Surrogate-model predictions

estimated r2SCAN+rVV10 predicts that cubic YbHg(100) grown on tetragonal MgGeAs2(100) (remark: this method failed a lab check: work of separation) has a work of separation of 2.5 J/m².

estimated r2SCAN+rVV10 predicts that cubic Ni(111) grown on trigonal HfSe2(0001) (remark: this method failed a lab check: work of separation) has a work of separation of 1.2 J/m².

estimated r2SCAN+rVV10 predicts that cubic LuMg(110) grown on rhombohedral LaAlO3(11-20) (remark: this method failed a lab check: work of separation) has a work of separation of 2.5 J/m².

estimated r2SCAN+rVV10 gives V(110) bonded to rutile-structured RuO2(100) (remark: this method has passed no lab check, and failed one on pairs that react) a work of separation of 5.9 J/m².

estimated r2SCAN+rVV10 gives hexagonal SrAs(10-10) grown on cubic CsF(100) a work of separation of 0.6 J/m².

estimated r2SCAN+rVV10 gives Pnma SrHfO3(010) on R3m BaTiO3(11-20) a work of separation of 1.5 J/m².

estimated r2SCAN+rVV10 gives cubic ScPt(110) grown on cubic ZnSe(110) (remark: this method failed a lab check: work of separation) a work of separation of 1.4 J/m².

estimated r2SCAN+rVV10 gives rhombohedral GeTe(11-20) grown on orthorhombic Sr2Nb2O7(010) a work of separation of 0.3 J/m².